# A fitted model's guesses for real and hypothetical materials

CoCrTeO6 in P42nm; ML-r2SCAN+U; c-axis electron effective mass: 6.9 mₑ
MnRhVO6 in P-31c; ML-r2SCAN+U; c-axis electron effective mass: 1.78 mₑ
C2H2Cs2N10 in #19; ML-r2SCAN+rVV10; c-axis electron effective mass: 9.1 mₑ
Cu2PdF8 in #69; ML-r2SCAN+U; c-axis electron effective mass: 2.9 mₑ
GeTeAs3P in #1; ML-r2SCAN+rVV10; c-axis electron effective mass: 0.38 mₑ
RbMgWCl6 in P312; ML-r2SCAN+U+rVV10; c-axis electron effective mass: 8.1 mₑ
LiSnF5 in C2/c; ML-r²SCAN; c-axis electron effective mass: 0.69 mₑ
SrMgCl2F2 in #129; ML-r²SCAN; c-axis electron effective mass: 0.57 mₑ
MnSiAsSe in #87; ML-r2SCAN+rVV10; c-axis electron effective mass: 0.96 mₑ
LiMgCdGaO4 in #10; ML-r²SCAN; c-axis electron effective mass: 0.33 mₑ
TaAlO4 in #141; ML-r²SCAN; c-axis electron effective mass: 2.09 mₑ
GdInS3 in #63; ML-r²SCAN; c-axis electron effective mass: 0.69 mₑ
FrCsAu4P2 in #119; ML-r2SCAN+rVV10; c-axis electron effective mass: 1.00 mₑ
KNaUF8 in P4/mmm; ML-r²SCAN; c-axis electron effective mass: 26.1 mₑ
BeSnO3 in #63; ML-r²SCAN; c-axis electron effective mass: 0.36 mₑ
ordered Cs0.6Rb0.4Br in #62; ML-r2SCAN+rVV10; c-axis electron effective mass: 0.37 mₑ